However they are worded, all statements below give machine-learned estimates of the named method's results, not calculations or measurements. Some random noise has been added.

For the Pd interstitial at the junction of NiP3 and Si(110) (remark: an idealized interface), estimated r2SCAN gives the segregation energy per atom (most stable interface position minus a position inside the semiconductor) as about -1.6 eV.
Going by estimated r2SCAN, the impurity-modified work of separation for an interface holding H at 8.9 atoms per nm² between Ba(110) and rock salt-type TiN(110) (remark: not checked against measurements) should be about 2.2 J/m².
Q: What is the estimated HSE06 neutral complex binding energy for Zr occupying one Ti site directly beside a vacant Ti site in rutile TiO2? A: -0.08 eV.
Estimated r2SCAN | the Zr5Pb3/Si(001) heterointerface hosting C substituting for Si (remark: an idealized interface) | segregation energy per atom (most stable interface position minus a position inside the semiconductor) | -0.7 eV
At the estimated r2SCAN level, the relaxed work of separation (cost per unit area of detaching the film, with the impurity on the more favourable face) for Os(0001) deposited over an amount of H equivalent to 0.44 ML on B-ended aluminium diboride-type NbB2(0001) (remark: not checked against measurements) is 1.9 J/m².
Next is a defect pair in ZrO2 with a single Ta interstitial next to Fe at an interstitial site, where estimated HSE06 puts the complex binding energy (sum of the two neutral formation energies minus that of the neutral pair) at 0.1 eV.
[estimated r2SCAN] The relaxed work of separation for Al(111) deposited over 6.9 atoms/nm² of H on B-ended aluminium diboride-type TaB2(0001) (remark: not checked against measurements) is 0.8 J/m².
If you need the interfacial work of separation (both surfaces relaxed, impurity retained by the one that binds it more strongly) for an interface holding 5.3 C atoms per square nanometre between Al(001) and HfSi2(111) (C49 structure) (remark: this method has passed no lab check, and failed one on pairs that react), estimated r2SCAN+rVV10 gives 1.9 J/m2.
